Calculated results with some random noise added

crystal  system  functional  remark  result
wurtzite GaN  single Mn atom replacing Ga immediately neighbouring C on the N sublattice  approximate HSE06  -  fixed-charge binding energy for C_N(0) + Mn_Ga(+1) → C_N–Mn_Ga(+1) 1.75 eV
monoclinic HfO2  empty Hf lattice site in the first coordination shell of one Si atom in place of a host Hf atom  approximate HSE06  the host may rearrange around Si_Hf–v_Hf(0); Si_Hf–v_Hf can rearrange into a lower defect; v_Hf(+1) can rearrange into a lower defect; the host may rearrange around v_Hf(+1); a lower state of v_Hf(+1) may be missing  binding energy when E_F lies at the host's own trapped hole's level -0.14 eV